Estimated by a model fitted to DFT

surrogate r2SCAN run on GeO2, Sb on interstitial sites in charge state +5, α-quartz finished: migration energy = 1.66 eV
surrogate r2SCAN run on ZnSe, As_Se–V_Se complex in charge state -1, zinc-blende finished: migration barrier = 2.31 eV
ML-predicted HSE06 run on wurtzite AlN (space group P63mc), interstitial C atom next to P substituting for N finished: binding energy (positive if they attract) (P_N(0) + C_i(-1) → P_N–C_i(-1)) = 0.61 eV
surrogate HSE06 run on silicon, La_Si substitutional defect and an interstitial O atom on neighbouring sites finished: binding energy (positive if they attract) (between neutral defects) = 0.65 eV